Estimates, from a fitted model

For each compound: ML-estimated enthalpy of formation [eV/atom]; ML-estimated total thermal conductivity [W/(m K)]
Cu₂SrP₂H₂O₉ -2.1 2.38
ordered Ge₀.₅Si₀.₅O₂ -2.6 8.1
YbGe₃ -0.45 18.7
SnSO -1.2 6.6
Tb₂Cs₂BF₁₁ -3.8 0.95
Ag₃Lu₇ -0.23 15.0
Co0.03HfRh0.97 -1.0 25.9
Mo₆DyS₈ -1.0 2.23